Machine-learning estimates, not calculations

Formula  Symmetry  System  Theory  Result
hexagonal gallium mononitride  -  Ba-Li pair (BaGa–LiGa)  estimated hybrid DFT (HSE06)  pairing energy (energy released on pairing) for Ba_Ga (q = 0) + Li_Ga (q = -1) → (Ba_Ga–Li_Ga) (q = -1) 1.35 eV
θ-Al2O3  C2/m  Na on Al's site next to interstitial Cl  ML-predicted hybrid DFT (HSE06)  pairing energy (energy released on pairing) for Na_Al (q = -2) + Cl_i (q = +1) → (Na_Al–Cl_i) (q = -1) 2 eV